Surrogate-model predictions for possibly hypothetical materials

Within ML-r²SCAN+rVV10, rhombohedral Y2NiTe (space group R3m) is found to have a lowest plasma frequency of 1.35 eV.
Within ML-r2SCAN meta-GGA, Ca3PdSi3 (space group Cmcm) is found to have a lowest plasma frequency of 1.48 eV.